Estimated by a model fitted to DFT

Crystal, Method, Remark, Result
Re(0001) on a WO3(001) substrate, ML-estimated r2SCAN+rVV10, this method failed a lab check: a work of adhesion's change between two substrates, interfacial cleavage energy 1.1 J/m^2
I41md NbP(001) on Pnma SnS(100), ML-estimated r2SCAN+rVV10, this method failed a lab check: work of separation, work of separation (WoS) 2.6 J/m^2
Nb5Ge3(101)/Na(110) stack, ML-estimated r2SCAN+rVV10, -, work of separation (WoS) 1.3 J/m^2
Au2O3(100)/Ca2AsI(0001) stack, ML-estimated r2SCAN+rVV10, -, work of separation (WoS) 0.3 J/m^2
ErAs(100)/PaIr3(100) stack, ML-estimated r2SCAN+rVV10, -, work of separation (WoS) 3.6 J/m^2
HfRu(110)/hexagonal MoTe2(0001) stack, ML-estimated r2SCAN+rVV10, this method failed a lab check: work of separation, work of separation (WoS) 1.4 J/m^2
Cmcm TaB(010) on P6/mmm HfB2(0001), ML-estimated r2SCAN+rVV10, -, work of separation (WoS) 5.9 J/m^2
YMg(110)/MgPd(111) stack, ML-estimated r2SCAN+rVV10, -, work of separation (WoS) 2.8 J/m^2
MgPd(111)/Cu(100) stack, ML-estimated r2SCAN+rVV10, -, work of separation (WoS) 2.8 J/m^2
P-3m1 TiSe2(0001) on P63/mmc Zr(10-10), ML-estimated r2SCAN+rVV10, -, work of separation (WoS) 2.4 J/m^2
PdGa(110)/SiTe2(0001) stack, ML-estimated r2SCAN+rVV10, -, work of separation (WoS) 1.2 J/m^2
IrGe4(0001)/LaMg3(111) stack, ML-estimated r2SCAN+rVV10, -, work of separation (WoS) 2.8 J/m^2
LuIr2(100)/LaS(100) stack, ML-estimated r2SCAN+rVV10, -, work of separation (WoS) 2.1 J/m^2
TaSi2(10-10)/Ta2Ni(101) stack, ML-estimated r2SCAN+rVV10, -, work of separation (WoS) 5 J/m^2
Pnnm NiSb2(010) on R-3m RbHoSe2(10-14), ML-estimated r2SCAN+rVV10, this method failed a lab check: work of separation, work of separation (WoS) 0.4 J/m^2
CuAu3(110)/Na(111) stack, ML-estimated r2SCAN+rVV10, -, work of separation (WoS) 1.9 J/m^2
Ag3Sn(021)/RuB2(100) stack, ML-estimated r2SCAN+rVV10, -, work of separation (WoS) 2.5 J/m^2
YbIn(111)/As(0001) stack, ML-estimated r2SCAN+rVV10, -, work of separation (WoS) 1.1 J/m^2
PtS(100)/Cs2PtCl6(111) stack, ML-estimated r2SCAN+rVV10, -, work of separation (WoS) 0.7 J/m^2
Fm-3m LaMg3(110) on P63/mmc Co(0001), ML-estimated r2SCAN+rVV10, -, work of separation (WoS) 3 J/m^2
Pm-3m TmAu(100) on P63/mmc Co(0001), ML-estimated r2SCAN+rVV10, -, work of separation (WoS) 3.5 J/m^2
ZnSiAs2(110)/Cu3VSe4(110) stack, ML-estimated r2SCAN+rVV10, -, work of separation (WoS) 0.8 J/m^2
Hf5Te4(110)/TiSi(110) stack, ML-estimated r2SCAN+rVV10, -, work of separation (WoS) 1.4 J/m^2
Ir(111) on RuSi(110) (caesium chloride structure), ML-estimated r2SCAN+rVV10, "this method has passed no lab check, and failed one on pairs that react", interfacial cleavage energy 4.5 J/m^2
Im-3m Na(110) on P63/mmc NiAs(10-11), ML-estimated r2SCAN+rVV10, -, work of separation (WoS) 1.4 J/m^2
Nb(110) on a WO3(−101) substrate, ML-estimated r2SCAN+rVV10, this method failed a lab check: a work of adhesion's change between two substrates, interfacial cleavage energy 1.9 J/m^2
R-3m KPrO2(10-14) on I-4 ZnGa2S4(100), ML-estimated r2SCAN+rVV10, -, work of separation (WoS) 0.6 J/m^2
Pm-3m YPt3(111) on Pmmn TaNi3(100), ML-estimated r2SCAN+rVV10, -, work of separation (WoS) 4.1 J/m^2
Ho(10-11)/NbRu(101) stack, ML-estimated r2SCAN+rVV10, -, work of separation (WoS) 3.4 J/m^2
P21/m MoTe2(001) on Pnma ZrGe(001), ML-estimated r2SCAN+rVV10, -, work of separation (WoS) 0.8 J/m^2
Cd(0001) on Ta-ended TaN(0001) (tungsten carbide structure), ML-estimated r2SCAN+rVV10, "this method has passed no lab check, and failed one on pairs that react", interfacial cleavage energy 3.1 J/m^2
hexagonal NbN(10-10)/CaCl2(100) stack, ML-estimated r2SCAN+rVV10, this method failed a lab check: work of separation, work of separation (WoS) 0.2 J/m^2